Estimated by a model fitted to DFT

monoclinic HfO2, nearest-neighbour pair of a single Co interstitial and the W-on-Hf substitution by ML-HSE06 (remark: shallow levels aren't counted) → depth of the -1/-2 level below the CBM 0.54 eV
4H-SiC [P63mc], Fe interstitial next to the Si-on-C substitution by ML-estimated HSE06 → energy lowering upon pairing, Si_C(+1) + Fe_i(+2) → Si_C–Fe_i(+3) 0.96 eV